Approximate values: calculated results with some random noise added.

The valence-band edge of MoSe2 above that of PtSTe for a bilayer with PtSTe on top of MoSe2 (remark: this method failed a lab check: barrier for holes), according to approximate r2SCAN+rVV10 with HSE06 band edges, is about -0.82 eV.
Estimated E(solute at interface) − E(solute in bulk In0.5Ga0.5P) for interfacial Si occupying Ga or In lattice sites in the In0.5Ga0.5P/GaAs(001) heterostructure (sheet concentration of 1.56×10¹⁴ atoms/cm²) (approximate DFT-HSE06): 0.13 eV.
For reference, the approximate r2SCAN+rVV10 work of separation for the W(110)/LaOBr(001) interface (remark: this method failed a lab check: a work of adhesion's change between two substrates) is about 0.1 J/m².
The approximate DFT-HSE06 result for the association energy for E_F at the VBM (> 0 is attractive) of the beryllium-magnesium pair (BeSi–MgSi) in 4H-CSi is 0.1 eV.
